Estimates, from a fitted model

Columns: ML-estimated thermal conductivity [W/(m K)]; ML-estimated Young's modulus [gigapascals]; ML-estimated shear modulus [GPa]
Li₀.₆AlAg₀.₄Se₂ is 0.98, 51, 19
rhombohedral Bi₂S₂Se₀.₉₈O₀.₀₂ (R-3m, rhombohedral) is 0.90, 56, 23
CuTl₆B₁₂S₂O₂₈ is 1.98, 48.9, 19
Ga₅Bi₃O₁₂ is 3.95, 138, 54
Tb₂.₁Y₀.₉O₄Cl is 3.26, 121, 46
tetragonal YTeMoPb (P4/nmm, tetragonal) is 3.72, 92, 35
Mg₉YP₇ is 3.71, 103, 42
Zr₂CoS₄ is 2.41, 113, 44
Mg2Ge0.75Si0.25 is 3.90, 105, 47
BeAl₁.₉₉Cr₀.₀₁O₄ is 31.2, 400, 160
Ag3PO3 is 0.83, 38.8, 15
cubic CuCl₀.₉Br₀.₁ (F-43m, cubic) is 0.58, 29.2, 11
BiLiSO is 1.42, 69, 27
TiSiO₄ is 6.1, 241, 90
MnCS₃ is 3.16, 49.2, 20
cubic MgBiTe (F-43m, cubic) is 1.48, 42.1, 17
RhHg₃Cl₆ is 0.459, 22.2, 8
RbPb2Cl5 is 0.472, 23.7, 9
Zn₀.₆₈Be₀.₃₂Se is 5.5, 89, 34
Au₀.₀₆₇₂Zr₁.₀₅₂₈Ir₀.₉₈Bi₀.₉ is 3.29, 151, 58
CrHo₃O₆ is 3.43, 207, 80
GaCoBi₂O₆ is 1.94, 112, 44
cubic SrBr₂O₆ (Pa-3, cubic) is 1.68, 41.2, 16
BaSiGa₆Cr₂S₁₅ is 0.99, 66, 25